## PuRu2 (space group Fd-3m)
ML-r2SCAN results
Drude plasma frequency: 3.36 eV

## Ca4Au3Sb (space group I4/mmm)
ML-r2SCAN results
Drude plasma frequency: 3.99 eV

## Y6ZnGa2Co3Cu4 (space group P-4m2, No. 115)
ML-r2SCAN results
Drude plasma frequency: 2.37 eV

## YCuAl2 (space group C2)
ML-r2SCAN results
intraband plasma energy at the r2SCAN level: 3.11 eV

## Ru2InSn (space group Fm-3m, No. 225)
ML-r2SCAN results
Drude plasma frequency: 5.72 eV

## CeRu4Al8 (space group I4/mmm, No. 139)
ML-r2SCAN results
Drude plasma frequency: 3.06 eV

## SrRhAl4 (space group P-62m, No. 189)
ML-r2SCAN results
Drude plasma frequency: 4.48 eV

## TbCu3Ga2 (space group P6/mmm, No. 191)
ML-r²SCAN+rVV10, from the Fermi surface results
⟨ωp⟩: 5.36 eV

## Sr2MnFeGe2 (space group P-4m2, No. 115)
ML-r2SCAN results
Drude plasma frequency: 1.00 eV

## Y3Sc3TiAlNi16 (space group P4mm, No. 99)
ML-r²SCAN, from the Fermi surface results
⟨ωp⟩: 2.68 eV

## InGaCu4Au16 (space group C2/m)
ML-r2SCAN results
Drude plasma frequency: 6.52 eV

## CoRh6Pt5 (space group Immm, No. 71)
ML-r2SCAN results
Drude plasma frequency: 5.15 eV

## Sr8Mg3In2 (space group Cmmm, No. 65)
ML-r2SCAN results
Drude plasma frequency: 2.17 eV

## PdAgAu2 (space group P4/mmm)
ML-r2SCAN results
Drude plasma frequency: 6.94 eV

## Ti4PdZn3 (space group Pmma, No. 51)
ML-r2SCAN results
Drude plasma frequency: 2.71 eV

## LaIrCuZn (space group R3m, No. 160)
ML-r2SCAN results
Drude plasma frequency: 4.12 eV

## Y2Hf2C3 (space group Pca21)
ML-r2SCAN results
Drude plasma frequency: 2.23 eV

## Ba3Pd3Ga8 (space group Immm, No. 71)
ML-r2SCAN results
Drude plasma frequency: 3.08 eV

## ScNbFe2B8 (space group P6/mmm)
ML-r²SCAN, from the Fermi surface results
⟨ωp⟩: 2.73 eV

## ZrGeGa (space group P4/nmm, No. 129)
ML-r2SCAN results
Drude plasma frequency: 4.66 eV

## ScMg2TiCu4 (space group P4/mmm)
ML-r2SCAN results
Drude plasma frequency: 4.53 eV

## Zr6Au4S15 (space group Pm)
ML-r2SCAN results
Drude plasma frequency: 0.76 eV

## Pd6AgAu5 (space group Cmmm)
ML-r2SCAN results
Drude plasma frequency: 5.60 eV

## Zr2VInN (space group R3m, No. 160)
ML-r2SCAN results
Drude plasma frequency: 2.21 eV

## Ca4Zn3Ir (space group R-3m, No. 166)
ML-r2SCAN results
Drude plasma frequency: 4.74 eV

## CuAuZn (space group F-43m, No. 216)
ML-r2SCAN results
Drude plasma frequency: 9.08 eV

## Bi4As3 (space group R-3m, No. 166)
ML-r²SCAN+rVV10, from the Fermi surface results
⟨ωp⟩: 3.49 eV

## Ba4In3Al (space group Pmm2, No. 25)
ML-r2SCAN results
Drude plasma frequency: 1.97 eV

## Ti5ZnPt8Au2 (space group P1, No. 1)
ML-r2SCAN results
Drude plasma frequency: 2.38 eV

## Ca3Zn16Ag2Pt19 (space group P6/mmm, No. 191)
ML-r2SCAN results
Drude plasma frequency: 4.39 eV

## Ca2Au6Al3 (space group R-3c)
ML-r2SCAN results
Drude plasma frequency: 3.56 eV

## SrW2Fe2O6 (space group P4/mmm)
ML-r²SCAN, from the Fermi surface results
⟨ωp⟩: 2.10 eV